Properties predicted by machine learning for known or invented materials (not calculations)

Task: estimate the ML-r2SCAN with HSE06 band edges result for carbon incorporated on the arsenic sublattice (C_As) in monoclinic Ti₂RhIrAs₂ in Pm (in the growth regime where the defect forms most readily) (remark: further charges may be stable).
Answer: formation energy E_f of the defect with charge 0 for a Fermi level at the top of the valence band 4.97 eV

Task: estimate the ML-r2SCAN with HSE06 band edges result for magnesium incorporated on the gallium sublattice (Mg_Ga) in orthorhombic NaLaGa₄S₈ in Fddd (in the growth regime where the defect forms most readily) (remark: further charges may be stable).
Answer: formation energy E_f of the defect with charge 0 for a Fermi level at the top of the valence band 1.49 eV

Q: What does ML-r2SCAN with HSE06 band edges give for Sb on Ge's site in Li2ZnGeSe4 in I-4 (in the growth that favours it most) (remark: further charges may be stable)?
A: The formation energy E_f of the defect with charge 0 for a Fermi level at the top of the valence band is 1.03 eV.

Q: What does ML-r2SCAN with HSE06 band edges give for iridium incorporated on the gallium sublattice (Ir_Ga) in orthorhombic RuGa₂ in Fddd (in the growth regime where the defect forms most readily) (remark: further charges may be stable)?
A: The formation energy E_f of the defect with charge 0 for a Fermi level at the top of the valence band is 1.70 eV.

Task: estimate the ML-r2SCAN with HSE06 band edges result for promethium incorporated on the nickel sublattice (Pm_Ni) in monoclinic NiScO₃ in P2₁/c (in the growth regime where the defect forms most readily) (remark: further charges may be stable).
Answer: formation energy E_f of the defect with charge 0 for a Fermi level at the top of the valence band 3.30 eV

Q: What does ML-r2SCAN with HSE06 band edges give for sulfur incorporated on the oxygen sublattice (S_O) in monoclinic SrCuSbOSe₂ in P2₁/m (in the growth regime where the defect forms most readily) (remark: further charges may be stable)?
A: The formation energy E_f of the defect with charge 0 for a Fermi level at the top of the valence band is 1.41 eV.

Task: estimate the ML-r2SCAN with HSE06 band edges result for S vacancy in Cu2GaBSe2S2 in C2 (in the growth that favours it most) (remark: further charges may be stable).
Answer: formation energy E_f of the defect with charge 0 for a Fermi level at the top of the valence band 1.91 eV

Q: What does ML-r2SCAN+rVV10 with HSE06 band edges give for Li on Hg's site in MgHg3Se4 in P-43m (in the growth that favours it most) (remark: further charges may be stable)?
A: The formation energy E_f of the defect with charge 0 for a Fermi level at the top of the valence band is 0.76 eV.